Estimates, from a fitted model

For each compound: ML-estimated unit-cell parameter a [Å]; ML-estimated Debye θ [K]; ML-estimated linear thermal expansion coefficient [ppm/K]; ML-estimated energy of formation [eV/atom]; ML-estimated mean atomic volume [Å³]
P4/nbm CsTmTe4: 7.32 161 22.0 -1.04 36.6
R3̄m CuAl₀.₉₆Cr₀.₀₄O₂: 2.920 605 7.1 -2.36 10.22
P4/nmm LiBiOSe: 3.959 235 20.1 -1.19 18.04
R3̄m Ti₃As₂: 7.35 377 11.6 -0.98 16.41
F-43m CaIrSb: 7.41 240 11.8 -0.73 22.2
spinel MgTm₂S₄: 10.96 277 7.2 -2.14 23.8
P4/mmm DySn5O: 4.546 206 15.8 -0.78 23.9
P42/mnm CaCl1.8F0.2: 7.22 285 22.3 -2.90 24.9
P2₁3 Ag₉AlSe₆: 11.00 152 17.0 -0.28 21.7
I4/mmm Rh₂CeB₂N: 3.925 406 8.1 -0.93 12.36
I4/mmm SrNi2Si2: 4.068 360 13.6 -0.56 16.89
P6₃22 RhTa₃Se₆: 6.203 232 11.1 -0.87 19.70
Im3̄ CoP₀.₃As₂.₇: 8.23 427 9.0 -0.27 16.77
P2₁3 Mn₃Ir₀.₄Fe₀.₆Si: 6.84 464 13.0 -0.27 12.70
P3̄ Mn₅Se₆PbO₂₄: 9.07 328 13.6 -1.28 13.83
P6₃/mcm Ru₃Al₁₅Tm₂: 8.29 435 12.2 -0.50 16.59